Q: What does ML-r²SCAN give for the (110) surface of K2Nb3SbO11 in P1?
A: The valence band maximum below the vacuum level is 6.18 eV.

Task: estimate the ML-r²SCAN result for the (20-1) surface of NaMgBO3 in C2/m.
Answer: valence band maximum below the vacuum level 5.05 eV

Task: estimate the ML-r2SCAN+U result for a (1 1 0)-oriented MnZn2F6 surface in No. 136.
Answer: valence band maximum below the vacuum level 6.65 eV

Task: estimate the ML-r²SCAN result for a (11-20)-oriented SnHf5Ba24O36 surface in No. 147.
Answer: valence band maximum below the vacuum level 3.57 eV

Task: estimate the ML-r²SCAN result for a (1 1 0)-oriented Zn4Li3NaF12 surface in No. 204.
Answer: valence band maximum below the vacuum level 7.96 eV

Q: What does ML-r2SCAN+rVV10 give for a (0 1 1)-oriented MoWS4 surface in No. 38?
A: The valence band maximum below the vacuum level is 5.51 eV.

Task: estimate the ML-r²SCAN result for a (01-15)-oriented CaRb2P2O6 surface in No. 166.
Answer: valence band maximum below the vacuum level 4.75 eV

Task: estimate the ML-r²SCAN result for a (1 1 0)-oriented VNbO5 surface in No. 15.
Answer: valence band maximum below the vacuum level 8.90 eV

Q: What does ML-r²SCAN give for the (110) surface of Sr2Dy2O5 in Cmce (remark: 4f levels left out)?
A: The valence band maximum below the vacuum level is 4.57 eV.

Q: What does ML-r²SCAN give for a (0 1 0)-oriented Ba10As2Se7 surface in No. 58?
A: The valence band maximum below the vacuum level is 2.99 eV.

Q: What does ML-r²SCAN give for a (2 0 1)-oriented Y2Ca5O8 surface in No. 12?
A: The valence band maximum below the vacuum level is 4.50 eV.

Q: What does ML-r2SCAN+rVV10 give for a (11-24)-oriented MgKAs surface in No. 194?
A: The valence band maximum below the vacuum level is 3.39 eV.

Q: What does ML-r²SCAN give for a (1 1 2)-oriented CaSr3B8O16 surface in No. 2?
A: The valence band maximum below the vacuum level is 6.19 eV.

Q: What does ML-r2SCAN+rVV10 give for a (0 0 1)-oriented Ca2GeS4 surface in No. 81?
A: The valence band maximum below the vacuum level is 5.68 eV.

Q: What does ML-r2SCAN+rVV10 give for the (110) surface of Tb2Ge2O7 in C2/m (remark: 4f levels left out)?
A: The valence band maximum below the vacuum level is 6.83 eV.

Q: What does ML-r²SCAN give for the (140) surface of Mg5VN5 in Pbcm?
A: The valence band maximum below the vacuum level is 3.68 eV.

Q: What does ML-r²SCAN give for the (011) surface of MnSb2O6 in P-1?
A: The valence band maximum below the vacuum level is 6.01 eV.

Q: What does ML-r²SCAN give for a (0001)-oriented Sr3AlF12 surface in No. 148?
A: The valence band maximum below the vacuum level is 8.80 eV.

Q: What does ML-r²SCAN give for a (1 1 0)-oriented Sb3As5 surface in No. 58?
A: The valence band maximum below the vacuum level is 4.82 eV.

Q: What does ML-r²SCAN give for a (1 0 1)-oriented GaNa3O4 surface in No. 111?
A: The valence band maximum below the vacuum level is 3.84 eV.

Task: estimate the ML-r2SCAN+rVV10 result for a (1 1 0)-oriented Pb3Tl2I8 surface in No. 12.
Answer: valence band maximum below the vacuum level 6.19 eV

Q: What does ML-r²SCAN give for a (1 0 -2)-oriented DyCs3F6 surface in No. 14 (remark: 4f levels left out)?
A: The valence band maximum below the vacuum level is 6.64 eV.

Q: What does ML-r2SCAN+rVV10 give for the (001) surface of Ga3Ge3Se2S5 in C2?
A: The valence band maximum below the vacuum level is 5.51 eV.

Q: What does ML-r2SCAN+rVV10 give for a (1 0 0)-oriented Y2Ba3N4 surface in No. 52?
A: The valence band maximum below the vacuum level is 1.81 eV.

Q: What does ML-r²SCAN give for a (1 0 5)-oriented WZn2O5 surface in No. 141?
A: The valence band maximum below the vacuum level is 7.19 eV.

Task: estimate the ML-r2SCAN+rVV10 result for a (1 1 0)-oriented chalcopyrite BeGeP2 surface.
Answer: valence band maximum below the vacuum level 5.66 eV

Q: What does ML-r²SCAN give for a (1 1 0)-oriented AlHg2KTe4 surface in No. 20?
A: The valence band maximum below the vacuum level is 4.95 eV.

Task: estimate the ML-r²SCAN result for a (1110)-oriented Al3Li2AsS4 surface in No. 119.
Answer: valence band maximum below the vacuum level 5.79 eV

Q: What does ML-r2SCAN+rVV10 give for a (1 0 0)-oriented Tb2Se3 surface in No. 70 (remark: 4f levels left out)?
A: The valence band maximum below the vacuum level is 5.47 eV.

Task: estimate the ML-r²SCAN result for a (0 1 0)-oriented GaCuSe2 surface in No. 29.
Answer: valence band maximum below the vacuum level 5.17 eV

Q: What does ML-r²SCAN give for a (0 0 1)-oriented IrIn2Mn4O19 surface in No. 2?
A: The valence band maximum below the vacuum level is 7.69 eV.

Task: estimate the ML-r²SCAN result for a (2 1 0)-oriented Al2GaInO6 surface in No. 15.
Answer: valence band maximum below the vacuum level 7.15 eV